AgLi$_2$Cl$_3$ (Imm2, #44) by ML-r2SCAN shifted to the HSE06 gap → zero-frequency electronic refractive index 1.67